* amorphous Co64Fe25Ta11: ML-r2SCAN meta-GGA (remark: a learned potential made the glass; the modulus is about 15% above a fully relaxed glass's) Young's modulus of elasticity 165 GPa
* a-Hf0.49La0.18Al0.17Nb0.16O1.905: ML-r²SCAN+rVV10 (remark: a learned potential made the glass) Young's modulus of elasticity 120 GPa
* a-Sn0.68Ta0.32O2.16: ML-r²SCAN+rVV10 (remark: a learned potential made the glass) Young's modulus of elasticity 116 GPa
* a-Hf0.49Sr0.37Al0.09Ta0.05O1.61: ML-r²SCAN+rVV10 (remark: a learned potential made the glass) Young's modulus of elasticity 94 GPa